Calculated results with some random noise added

* monoclinic HfO2, In occupying one Hf site immediately neighbouring a single F atom replacing O: approximate HSE06 stabilization energy of the pair in F_O(+1) + In_Hf(0) → F_O–In_Hf(+1) 0.51 eV
* 4H-SiC in P63mc, nearest-neighbor pair of a B atom occupying a C site and a B atom occupying a C site: approximate HSE06 binding energy at E_F = the valence band's top 0.55 eV
* wurtzite GaN in P63mc, single C atom replacing N adjacent to the P_N substitutional defect: approximate HSE06 binding energy associated with C_N(0) + P_N(0) → C_N–P_N(0) 0.42 eV
* β-Ga2O3, Be on Ga's site next to Ti on Ga's site: approximate HSE06 pair binding energy for a Fermi level at mid-gap 0.17 eV